ML estimates for materials that may not exist (not calculations).

Compound & Symmetry & Theory & Spin polarization at EF [%] \\
\hline
Cr2Fe6CuSe12 & R3, no. 146 & ML-r2SCAN+rVV10 & 32 \\